the NaCl (110) (rock salt structure)/Cr (110) interface was studied in ML-r2SCAN+rVV10 with HSE06 band edges, where its barrier height ΦBn equals 1.68 eV.

MgSc₂CrN₄ in P2/m was studied in ML-r2SCAN meta-GGA, where its bulk modulus equals 210 GPa.

Within ML-r2SCAN meta-GGA, PTeS2 in P1 is found to have a clamped-ion permittivity ε∞ computed with the r2SCAN functional of 6.08.

Within ML-r2SCAN+U, a neutral Ge vacancy in FeAlGe2O7 in P-1 (Ge-rich) is found to have a defect formation energy of 9.67 eV.

Y₅Mg₆Zn₁₀Pt in P-1 was studied in ML-r2SCAN meta-GGA, where its formation enthalpy equals -0.36 eV/atom.

Within ML-r2SCAN+U, a (10-11)-oriented surface of NaCrTe₂ in R-3m (from the bulk band edges) is found to have a VBM depth below vacuum of 4.32 eV.

CrO₂ (100) on a Ru₄Si₃ (001) substrate was studied in ML-r2SCAN+rVV10 (remark: this method failed a lab check), where its ideal work of separation (W_sep) equals 2.64 J/m².

MgZn₈As₂Te₄S₂ in Imm2 was studied in ML-r2SCAN+rVV10, where its bulk modulus equals 61 GPa.

Within ML-r2SCAN+rVV10, YMg (110) on a CaGa₂As₂ (11-20) substrate (remark: this method failed a lab check) is found to have an ideal work of separation (W_sep) of 1.86 J/m².

Within ML-HSE06 with spin–orbit coupling, GaAs/ZnSe₀.₈₇₅S₀.₁₂₅ on a (001) InP substrate (remark: this method failed a lab check) is found to have a valence band offset ΔEv (positive if lower in ZnS₀.₁₂₅Se₀.₈₇₅) of 0.88 eV.

Within ML-r2SCAN with HSE06 band edges, Ge on the Ga site in Ga₂Ge₂O₇ in Fd-3m (defect formation energy minimized over growth conditions) (remark: further charges may be stable) is found to have a defect formation energy at mid-gap of -0.15 eV.

Within ML-r2SCAN+rVV10, Mn₂V₃O₈ in P6₃mc is found to have an electron effective mass m* of 6.8 m₀.

the Ti₂Cu₃/InAlAs₂ (110) contact was studied in ML-r2SCAN meta-GGA, where its interface energy E_int equals 0.09 J/m².

β-MoTe₂ (001) on a Ni₂Ge (001) substrate was studied in ML-r2SCAN+rVV10 (remark: this method failed a lab check), where its ideal work of separation (W_sep) equals 1.28 J/m².

A (001)-oriented surface of La₃V₃Ir₆O₁₉ in P-42₁m was studied in ML-r2SCAN meta-GGA, where its surface energy per unit area equals 1.46 J/m².

The (01-12) surface of Ca4TiW2O12 in R-3 was studied in ML-r2SCAN meta-GGA, where its VBM depth below vacuum equals 5.81 eV.